Machine-learning estimates, not calculations

* alpha-Al2O3 (R-3c), Li on Al's site next to interstitial F: ML-hybrid DFT (HSE06) (remark: shallow levels aren't counted) (1+/0) thermodynamic transition level above the valence band edge 0.72 eV
* monoclinic hafnium oxide, V_O-Br_O pair: ML-estimated hybrid DFT (HSE06) complex binding energy for Fermi energy at the conduction band edge (energy cost of separating the pair) 0.95 eV
* 4H-silicon carbide (P6_3mc), Cl_C-Al_Si pair: estimated hybrid DFT (HSE06) (remark: shallow levels aren't counted) (0/1−) thermodynamic transition level above the valence band edge 2.94 eV
* monoclinic HZO (Pc), Mg_Hf-As_Zr pair, alloy in an ordered configuration: ML-predicted hybrid DFT (HSE06) complex binding energy for (As_Zr–Mg_Hf)^1- formed from As_Zr^1+ + Mg_Hf^2- (energy cost of separating the pair) 0.64 eV